compound & symmetry & theory & long-wavelength refractive index \\
\hline
DyMoO$_4$Cl & #14 & ML-r2SCAN shifted to the HSE06 gap & 2.01 \\
TlAg$_2$BiBr$_4$F$_2$ & #146 & ML-r2SCAN shifted to the HSE06 gap+SOC & 2.15 \\
Li2LaLuS4O16 & Pba2 & ML-r2SCAN shifted to the HSE06 gap & 1.61 \\
Li$_2$Al$_2$GeSe$_6$ & #3 & ML-r2SCAN+rVV10 shifted to the HSE06 gap & 2.31 \\
C$_{20}$H$_{14}$N$_6$AuS$_4$ & #2 & ML-r2SCAN+rVV10 shifted to the HSE06 gap & 2.16 \\
ZnIrSeO6 & P3221 & ML-r2SCAN shifted to the HSE06 gap & 2.85 \\
SrSe & #166 & ML-r2SCAN shifted to the HSE06 gap & 2.15 \\
Cs$_2$SnCl$_4$ & #65 & ML-r2SCAN+rVV10 shifted to the HSE06 gap & 1.75 \\
Ba12H12N2O7 & P21212 & ML-r2SCAN+rVV10 shifted to the HSE06 gap & 1.94 \\
Sb$_2$MnF$_8$ & #12 & ML-r2SCAN+U shifted to the HSE06 gap & 1.68 \\
TlNpSn$_2$I$_8$ & #2 & ML-r2SCAN+rVV10 shifted to the HSE06 gap & 2.31 \\
Rb$_2$BaTi$_2$Si$_4$O$_{14}$ & #46 & ML-r2SCAN shifted to the HSE06 gap & 1.73 \\
Ba$_2$Zn$_5$F$_{14}$ & #15 & ML-r2SCAN shifted to the HSE06 gap & 1.519 \\
Na$_6$O(NbO$_4$)I & #15 & ML-r2SCAN shifted to the HSE06 gap & 1.73 \\
KPb$_2$H$_2$F$_{11}$ & #2 & ML-r2SCAN shifted to the HSE06 gap & 1.499 \\
CaCu$_2$LiO$_6$ & #13 & ML-r2SCAN+U shifted to the HSE06 gap & 2.66 \\
Si5NiGeP4Os2 & P1 & ML-r2SCAN shifted to the HSE06 gap & 4.10 \\
Ba$_2$CdUS$_6$ & #14 & ML-r2SCAN shifted to the HSE06 gap+SOC & 2.57 \\
Al$_2$Ge$_7$Se & #119 & ML-r2SCAN+rVV10 shifted to the HSE06 gap & 3.60 \\
AgSc(GeO$_3$)$_2$ & #15 & ML-r2SCAN shifted to the HSE06 gap & 1.88 \\
Li$_3$CuSnS$_7$ & #2 & ML-r2SCAN shifted to the HSE06 gap & 2.54 \\
K$_2$CrP$_3$O$_{10}$ & #14 & ML-r2SCAN+U shifted to the HSE06 gap & 1.586 \\
Ca$_2$Gd$_4$Ti$_5$O$_{18}$ & #166 & ML-r2SCAN shifted to the HSE06 gap & 2.21 \\
K2Rb2Hg3Pb3Br10 & C2/c & ML-r2SCAN+rVV10 shifted to the HSE06 gap & 2.13 \\
RbAcFeH$_6$ & #156 & ML-r2SCAN shifted to the HSE06 gap & 2.06 \\
ZnB₂Se₄ & Pc, no. 7 & ML-r2SCAN+rVV10 shifted to the HSE06 gap & 2.60 \\
(NH$_3$)$_2$·H$_2$O & #14 & ML-r2SCAN+rVV10 shifted to the HSE06 gap & 1.518 \\
N$_{11}$H$_{16}$O$_5$ & #150 & ML-r2SCAN+rVV10 shifted to the HSE06 gap & 1.68 \\
Ra$_3$GeO$_5$ & #140 & ML-r2SCAN shifted to the HSE06 gap & 1.90 \\
Ag3Au5Br6Cl16 & P-1 & ML-r2SCAN+rVV10 shifted to the HSE06 gap & 2.47 \\
AgIF & C2/c & ML-r2SCAN shifted to the HSE06 gap & 3.57 \\
MnV2O6 & C2/c & ML-r2SCAN+U shifted to the HSE06 gap & 2.13 \\